Estimates for ideal, clean interfaces

| Compound | Theory | Remark | Work of separation W$_{sep}$ [J m⁻²] |
|---|---|---|---|
| tetragonal ZrSiS(001)/cubic LaNi$_2$(111) stack | ML-r2SCAN+rVV10 | - | 1.7 |
| tetragonal WSi$_2$(001)/tetragonal MnO$_2$(100) stack | ML-r2SCAN+rVV10 | this method failed a lab check: work of separation | 2.7 |
| C15 YRh$_2$(111)/cubic TbHg(110) stack | ML-r2SCAN+rVV10 | - | 3 |
| cubic V$_3$Sn(100)/orthorhombic V$_6$Si$_5$(010) stack | ML-r2SCAN+rVV10 | - | 4.7 |
| Cu3Au-type PaIr$_3$(100)/cubic PtAl(110) stack | ML-r2SCAN+rVV10 | - | 4 |
| P-3m1 MgO2H2(0001) on Fm-3m ZrO2(111) | ML-r2SCAN+rVV10 | - | 0.5 |
| anti-ThCr2Si2-type La$_2$BiO$_2$(101)/rhombohedral SbI$_3$(01$\bar{1}$2) stack | ML-r2SCAN+rVV10 | this method failed a lab check: work of separation | 1.3 |
| antiperovskite Na$_3$OCl(100)/cubic ZnSe$_2$(100) stack | ML-r2SCAN+rVV10 | - | 1.1 |